Rough figures, taken from calculations and perturbed at random.

At the approximate r²SCAN level, the grain boundary segregation energy for the lowest-energy site for the Pt host with Ga solute at T = 800 K is about -0.08 eV.
Within the approximate r²SCAN approximation, the grain boundary segregation energy for the lowest-energy site for the Se impurity in HCP Co at T = 600 K takes the value -0.2 eV.
The value we adopt for the approximate r²SCAN grain boundary segregation energy for the lowest-energy site of S in Ta at 450 K is about -3.51 eV.
Note that the approximate r²SCAN grain boundary segregation energy for the lowest-energy site for Re in Mo at 600 K is -0.64 eV.
For the Au host with Ir solute at T = 700 K, the approximate r²SCAN grain boundary segregation energy for the lowest-energy site is -0.1 eV.
The approximate r²SCAN data give the grain boundary segregation energy for the lowest-energy site for the Mo host with As solute at T = 700 K as -1.45 eV.
For Y in Ir at 450 K, we find the approximate r²SCAN grain boundary segregation energy for the lowest-energy site to be -1.79 eV.
The table lists the approximate r²SCAN grain boundary segregation energy for the lowest-energy site for F in Mo at 600 K as about -3.3 eV.
Approximate r²SCAN | the Ta host with La solute at T = 650 K | grain boundary segregation energy for the lowest-energy site | -1.06 eV
Estimated grain boundary segregation energy for the lowest-energy site for the Co host with Zn solute at T = 550 K (approximate r²SCAN): about -0.70 eV.
The table lists the approximate r²SCAN grain boundary segregation energy for the lowest-energy site for Zn in Cu at 650 K as -0.19 eV.
Approximate r²SCAN puts the grain boundary segregation energy for the lowest-energy site for the Rh host with W solute at T = 600 K at about -0.05 eV.
For a system consisting of the Ta host with Nb solute at T = 900 K, the approximate r²SCAN grain boundary segregation energy for the lowest-energy site is -0.08 eV.
Q: What is the approximate r²SCAN grain boundary segregation energy for the lowest-energy site for the Ir host with Ag solute at T = 850 K? A: -1.25 eV.
We report the approximate r²SCAN grain boundary segregation energy for the lowest-energy site for the Cu host with Ta solute at T = 500 K as -0.82 eV.
The value we adopt for the approximate r²SCAN grain boundary segregation energy for the lowest-energy site of the Ru host with Ag solute at T = 550 K is about -0.9 eV.
For the Ti host with Co solute at T = 500 K, the grain boundary segregation energy for the lowest-energy site at the approximate r²SCAN level of theory is about -1.13 eV.
